Task: estimate the ML-r2SCAN+rVV10 shifted to the HSE06 gap result for NaCrOCl4 (P63/mmc).
Answer: predicted blueshift of the absorption onset from the bandgap 0.097 eV

Q: What does ML-r2SCAN shifted to the HSE06 gap give for Ba2Sr4Bi3Sb3O18 (#164)?
A: The predicted blueshift of the absorption onset from the bandgap is 0.795 eV.

Task: estimate the ML-r2SCAN + spin-orbit coupling result for LiTl2MgF5 (#4).
Answer: r2SCAN+SOC band gap 3.76 eV

Task: estimate the ML-r2SCAN meta-GGA result for CaGa4PbO2 (#123).
Answer: average interband ε₂ between 800 and 2500 nm 30.3